compound	space group	system	functional	result
triclinic Al3SrAs2Se2	P-1	calculated at 300 K	ML-r2SCAN	isotopically pure lattice thermal conductivity 3 W/(m K)
InBiSb2S2O4	I41/a	-	ML-r2SCAN	mean lattice thermal conductivity with one isotope of each element at 300 K by the Boltzmann equation in r2SCAN 1.1 W/(m K)
Rb2BaOs2O7	I4/mmm	at 300 K	ML-r2SCAN	isotopically pure lattice thermal conductivity 6 W/(m K)
monoclinic Sr12Te2Se3S4O3	C2/c	calculated at 300 K	ML-r2SCAN+rVV10	isotopically pure lattice thermal conductivity 2.4 W/(m K)
tetragonal lead chromate (PbCrO4)	I41/amd	temperature: 300	ML-r2SCAN	mean lattice thermal conductivity with one isotope of each element at 300 K by the Boltzmann equation in r2SCAN 1.5 W/(m K)
orthorhombic Mo3ScY3Ca3Na2O18	Pnma	calculated at 300 K	ML-r2SCAN	isotopically pure lattice thermal conductivity 2.4 W/(m K)
monoclinic Li2P2Se6	C2/m	calculated at 300 K	ML-r2SCAN+rVV10	isotopically pure lattice thermal conductivity 1.2 W/(m K)
trigonal ordered Hg0.2Zn0.8Te	P3m1	-	ML-r2SCAN	mean lattice thermal conductivity with one isotope of each element at 300 K by the Boltzmann equation in r2SCAN 2.9 W/(m K)
tetragonal In3PS3	I-4	calculated at 300 K	ML-r2SCAN	isotopically pure lattice thermal conductivity 5 W/(m K)
orthorhombic In2Sr3N4	Pnna	-	ML-r2SCAN	mean lattice thermal conductivity with one isotope of each element at 300 K by the Boltzmann equation in r2SCAN 2.2 W/(m K)
monoclinic Cu2Sr3O4	C2/c	-	ML-r2SCAN	mean lattice thermal conductivity with one isotope of each element at 300 K by the Boltzmann equation in r2SCAN 4 W/(m K)
orthorhombic GaInSr2Se5	Cmc21	calculated at 300 K	ML-r2SCAN+rVV10	isotopically pure lattice thermal conductivity 1.1 W/(m K)
orthorhombic iron(II) molybdate (FeMoO4)	Pnc2	-	ML-r2SCAN	mean lattice thermal conductivity with one isotope of each element at 300 K by the Boltzmann equation in r2SCAN 6 W/(m K)
monoclinic AgAl3Mg3TeSe7	Cc	calculated at 300 K	ML-r2SCAN+rVV10	isotopically pure lattice thermal conductivity 2.0 W/(m K)
hexagonal AlCa3N3	P63/m	-	ML-r2SCAN	mean lattice thermal conductivity with one isotope of each element at 300 K by the Boltzmann equation in r2SCAN 8 W/(m K)
GdCoTeO6	P6322	temperature: 300	ML-r2SCAN	mean lattice thermal conductivity with one isotope of each element at 300 K by the Boltzmann equation in r2SCAN 14 W/(m K)